These calculated values have been blurred a little, so none is exact.

The approximate HSE06 result for the (0/+1) thermodynamic transition level above the valence band edge of the aluminum-vacancy pair (Al_Si–Va_O) in zircon-type hafnium(IV) silicate is 3.56 eV.
The approximate r²SCAN data give the highest transition-state energy among solute hops for diffusion of copper-site gold via copper vacancies in copper (Cu) as 0.4 eV.
Applied to the phosphorus-tantalum pair (P_Se–Ta_W) in 2H-tungsten(IV) selenide, approximate HSE06 gives the pairing energy (positive means attraction) for neutral defects as 0.27 eV.
The predicted (-3/-2) thermodynamic transition level above the valence band edge for the nitrogen-vacancy pair (N_S–Va_W) in 2H-tungsten(IV) sulfide (No. 194) (remark: N_S–v_W(-3) may not be converged), using approximate r²SCAN, is 1.29 eV.
